Within ML-r²SCAN+U shifted to the HSE06 gap, Li4MoW3O12 (space group No. 15) is found to have an absorption threshold for vertical transitions at α = 10 μm⁻¹ of 1.96 eV.

Hf4Tl7Si9AsO32 (space group No. 176) was studied in ML-r²SCAN + spin-orbit coupling, where its spin splitting ΔEVB equals 0.00 meV.

Within ML-r²SCAN, Na5Ga4Hf4O16F (space group No. 82) (at 300 K) is found to have an anharmonic phonon line width in % of frequency (heat-capacity-weighted average) of 4.05.

Hf9Al2Zn3Bi6H18O30 (space group P-1) was studied in ML-r²SCAN, where its electron effective mass along c equals 1.50 mₑ.

Within ML-r²SCAN+rVV10, K10Ge(VO4)4 (space group No. 1) is found to have an estimated direct band gap of 2.58 eV.

MgLaVO4 (space group No. 12) was studied in ML-r²SCAN+U shifted to the HSE06 gap, where its 589 nm birefringence equals 0.126.

MgCd2Se3 (space group No. 44) was studied in ML-r²SCAN and r²SCAN+rVV10, where its maximum polar-mode LO frequency ωLO equals 310 cm⁻¹.

LaNiPdIn (space group No. 164) was studied in ML-r²SCAN, where its opaque-surface solar absorptance α_sol equals 40.7 %.

Within ML-r²SCAN+U shifted to the HSE06 gap, Sc3ThO8 (space group No. 21) is found to have a static refractive index n(0) of 2.02.

PaOBr3 (space group No. 12) was studied in ML-r²SCAN+rVV10 shifted to the HSE06 gap, where its estimated E_onset − Eg equals 0.130 eV.

Lu2NiCrO6 (space group No. 14) was studied in ML-HSE, where its E(lowest non-FM order) − E(FM) equals 0 meV per magnetic atom.

Ag2SiP (space group No. 44) was studied in ML-r²SCAN, where its Re εr at 633 nm wavelength equals 10.2.

The (103) surface plane of Nd3Mg2Sc5O14 (space group No. 139) (from the bulk band edges) was studied in ML-HSE (remark: 4f levels left out), where its electron affinity equals 1.39 eV.

A S antisite on the Ge site in Ge4Te3S (space group No. 67) (in the growth that favours it most) was studied in ML-r²SCAN+rVV10 with HSE06 band edges (remark: further charges may be stable), where its ΔEf(q = +1) with the Fermi energy at the VBM equals 1.92 eV.

La8Ga (space group I4/mmm) was studied in ML-r²SCAN, where its imaginary part of the interband dielectric function at 3 eV equals 8.3.

Within ML-r²SCAN+rVV10, Nb2MoSe4S2 (space group No. 160) is found to have an unscreened free-electron (Drude) plasma energy of 1.68 eV.

Within ML-r²SCAN, Pa6PtS4 (space group Cmcm) is found to have a lowest plasma frequency ωp of 1.60 eV.

Within ML-r²SCAN+rVV10, a RuAl(110) coating on ZrSiO4(101) (zircon type) (remark: this method failed a lab check) is found to have an equilibrium contact angle of 118 degrees.

Within ML-r²SCAN, Sb3SrSe2 (space group No. 71) is found to have a universal anisotropic index of 2.74.

Within ML-r²SCAN, LaP2 (space group No. 141) is found to have an imaginary part of the interband dielectric function at 1 eV of 10.0.

Within ML-r²SCAN+rVV10 and r²SCAN, AlIn3Cu2Te8 (space group No. 111) is found to have a maximum thickness-shear-mode (TSM) coupling coefficient k² of 0.6 %.

Within ML-r²SCAN+U and HSE06, ZnSnCuCl6 (space group No. 14) is found to have a clamped-ion polarisability of 26.0 Å³ per formula unit.

BaSn5 (space group No. 191) was studied in ML-r²SCAN, where its 550 nm reflectance equals 70.2 %.

Within ML-r²SCAN, MnCu2BiSe2S2 (space group I-42m) is found to have a θ_Debye of 174 K.